ML estimates (not simulated directly)

TaYB₄ (space group Pbam, No. 55)
functional: ML-r²SCAN
plasmonic quality −ε1/ε2 at 633 nm: 0.00

Ge₂InBi (space group Pmmn, No. 59)
functional: ML-r²SCAN
plasmonic quality −ε1/ε2 at 633 nm: 0.22

Rh₅SnIn₃Ca₂ (space group Fmmm, No. 69)
functional: ML-r²SCAN
plasmonic quality −ε1/ε2 at 633 nm: 0.32

Pt₄Zn₂Sr₅O₃ (space group Amm2, No. 38)
functional: ML-r²SCAN
plasmonic quality −ε1/ε2 at 633 nm: 0.05

Al₃In₄La (space group P4/mmm, No. 123)
functional: ML-r²SCAN
plasmonic quality −ε1/ε2 at 633 nm: 0.48

Zr3Sc2AsN4 (space group P3m1)
functional: ML-r²SCAN
plasmonic quality −ε1/ε2 at 633 nm: 0.49

Y₆O₂S (space group C2/m, No. 12)
functional: ML-r2SCAN+rVV10
plasmonic quality −ε1/ε2 at 633 nm: 0.07

Zn4YAu7 (space group P-3m1)
functional: ML-r²SCAN
plasmonic quality −ε1/ε2 at 633 nm: 1.36

Sc₃Pt₃Y₂ (space group Pmmm, No. 47)
functional: ML-r²SCAN
plasmonic quality −ε1/ε2 at 633 nm: 0.33

Ag₅Ni₂Sr₆Ba₄ (space group Fm3̄m, No. 225)
functional: ML-r²SCAN
plasmonic quality −ε1/ε2 at 633 nm: 0.61

PtRuMnHf (space group F4̄3m, No. 216)
functional: ML-r²SCAN
plasmonic quality −ε1/ε2 at 633 nm: 0.04

AuNb (space group Cmcm, No. 63)
functional: ML-r²SCAN
plasmonic quality −ε1/ε2 at 633 nm: 0.15

ScZr₂HfO (space group P4/mmm, No. 123)
functional: ML-r²SCAN
plasmonic quality −ε1/ε2 at 633 nm: 0.13

Pt₂₁Ga₂₈Mg₉La₁₄Ba₅ (space group P6₃/mmc, No. 194)
functional: ML-r²SCAN
plasmonic quality −ε1/ε2 at 633 nm: 0.15

Sn₄Ni₄Ga₂NbCa₃ (space group P3̄m1, No. 164)
functional: ML-r²SCAN
plasmonic quality −ε1/ε2 at 633 nm: 0.12

Y3CoSn2 (space group Pnma)
functional: ML-r²SCAN
plasmonic quality −ε1/ε2 at 633 nm: 0.00

Ag₅Y₃ (space group P4/mmm, No. 123)
functional: ML-r²SCAN
plasmonic quality −ε1/ε2 at 633 nm: 0.16

InZn₄Ag₃Sr₂ (space group P4̄m2, No. 115)
functional: ML-r²SCAN
plasmonic quality −ε1/ε2 at 633 nm: 1.38

MnSiSn₃Pd₈ (space group C2/m, No. 12)
functional: ML-r²SCAN
plasmonic quality −ε1/ε2 at 633 nm: 0.24

Zn₂Pt₂Y (space group P4/nmm, No. 129)
functional: ML-r²SCAN
plasmonic quality −ε1/ε2 at 633 nm: 0.51

Mg2Sc8Ni4PtAu (space group R-3m)
functional: ML-r²SCAN
plasmonic quality −ε1/ε2 at 633 nm: 0.05

Sc₄SeAs₂ (space group Immm, No. 71)
functional: ML-r²SCAN
plasmonic quality −ε1/ε2 at 633 nm: 0.02

La₃GeSi (space group Pmmn, No. 59)
functional: ML-r²SCAN
plasmonic quality −ε1/ε2 at 633 nm: 0.01

Co2PdPt3 (space group P4/mmm)
functional: ML-r²SCAN
plasmonic quality −ε1/ε2 at 633 nm: 0.54